CoSi (100) on top of ScPd3 (111) was studied in ML-r²SCAN+rVV10 (remark: this method failed a lab check), where its work per unit area to separate the interface into two free surfaces equals 3.45 J m-2.
Within ML-r2SCAN meta-GGA, Ba5Pt2AlO11 (Pnma) is found to have an elastic shear modulus of 40.9 GPa.
HfSi in contact with AlN (000-1) was studied in ML-r²SCAN with HSE06 band edges (remark: this method failed a lab check), where its ΦBn equals 2.23 eV.
Within ML-r2SCAN meta-GGA, a neutral vacancy on the Hf sublattice (V(Hf)) in HfLu2O6 (P2/c) (Hf-rich conditions) is found to have an energy of formation of 15.54 eV.
Within ML-r2SCAN meta-GGA, Ca7Sc9Ge7O4 (P1) is found to have a bulk modulus K of 73 GPa.
Ca7La3Pt10Rh2 (Pmmm) was studied in ML-r2SCAN meta-GGA, where its electrical resistivity at 300 K equals 20.2 μΩ·cm.
Ag2VY6BaSe5S4 (P1) was studied in ML-r²SCAN+rVV10, where its Drude plasma energy ħΩ_p equals 1.57 eV.
Within ML-r²SCAN+rVV10 with HSE06 band edges, single-layer MoSSe (Se side down) on a Ti3C2Cl2 electrode (remark: this method failed a lab check) is found to have a ΦBn of 1.00 eV.
The (14-50) surface of CeY6Se4 (R-3) was studied in ML-r2SCAN meta-GGA, where its surface energy equals 0.79 J m-2.
Within ML-HSE06 hybrid DFT, CaSiTeO6 (P-31c) is found to have a predicted Eg of 5.62 eV.
ScCu2Ga on c-BN(001) was studied in ML-r²SCAN with HSE06 band edges (remark: this method failed a lab check), where its ΦBn equals 3.11 eV.
Within ML-r²SCAN+rVV10, amorphous Si13Te67S20 (remark: a learned potential made the glass) is found to have an elastic modulus (E) of 17.3 GPa.